Machine-learning estimates, not calculations

TiH₂ (101) on a CrB₄ (001) substrate / ML-predicted r2SCAN+rVV10 / work per unit area to separate the interface into two free surfaces: 3.32 J/m2
TiAl (101) on a PtGe (011) substrate / ML-predicted r2SCAN+rVV10 / work per unit area to separate the interface into two free surfaces: 2.7 J/m2